However they are worded, all statements below give machine-learned estimates of the named method's results, not calculations or measurements. Some random noise has been added.

At the ML-r²SCAN+rVV10 level, the interfacial work of separation for Cu(001)/TiSi-terminated Ti<sub>5</sub>Si<sub>3</sub>(0001) (Mn5Si3 type) with 1.0e15 Si atoms per square centimetre between film and substrate (remark: this method has passed no lab check, and failed one on pairs that react) is 2.7 J m-2.
ML-r²SCAN+rVV10 work of separation for Rh(001)/Al<sub>2</sub>O<sub>3</sub>(0001) (corundum structure) with an amount of B equivalent to 2/3 ML between film and substrate (remark: this method failed a lab check: a work of adhesion's change between two substrates): about 1.54 J m-2.
For Au(001) on V-terminated VB<sub>2</sub>(0001) (aluminium diboride type) with C at a coverage of 0.18 ML trapped beneath the film (remark: this method has passed no lab check, and failed one on pairs that react), the relaxed work of separation expected from ML-r²SCAN+rVV10 is 3.42 J m-2.
As for Rh(001) on ZrO<sub>2</sub>(100) (polar orthorhombic hafnia structure) with 0.31 ML of O where the two meet (remark: not checked against measurements), the separation energy per unit area (after relaxation, impurity kept on the side that minimizes the energy) with ML-r2SCAN comes out at about 1.4 J m-2.
At the ML-r2SCAN level, the work of separation after relaxation for the Cu(111)/Ti-terminated TiB<sub>2</sub>(0001) (aluminium diboride type) interface with 5.6 Cl atoms per square nanometre (remark: not checked against measurements) is 0.06 J m-2.
For reference, the ML-r²SCAN+rVV10 impurity-modified work of separation for RuO<sub>2</sub>(110) (rutile type) covered first with 7.7 atoms/nm² of Ti and then with Ni(001) (remark: this method has passed no lab check, and failed one on pairs that react) is 2.9 J m-2.
Within the ML-r2SCAN approximation, the relaxed film-substrate work of separation for Ag(001) bonded to BeAl<sub>2</sub>O<sub>4</sub>(100) (olivine type) with S at a coverage of 0.83 ML in between (remark: not checked against measurements) takes the value about 0.4 J m-2.
Based on ML-r2SCAN, the work of separation (relaxed, with the impurity staying on whichever surface gives the lower energy) for the In(101)/TiSi(001) (FeB type) junction incorporating 6.8 atoms of H per square nanometre (remark: not checked against measurements) is estimated at 0.9 J m-2.
The entry for a film of Pd(111) on HfO<sub>2</sub>(110) (polar orthorhombic hafnia structure) with Cl at 8.2 atoms per nm² at the interface (remark: this method failed a lab check: a work of adhesion's change between two substrates) records the ML-r²SCAN+rVV10 relaxed separation work as 0.77 J m-2.
The relaxed work of adhesion for Mo(110) on ZrO<sub>2</sub>(210) (polar orthorhombic hafnia structure) with O at an areal density of 6.9 nm^-2 where the two meet (remark: not checked against measurements), according to ML-r2SCAN, is 1.0 J m-2.
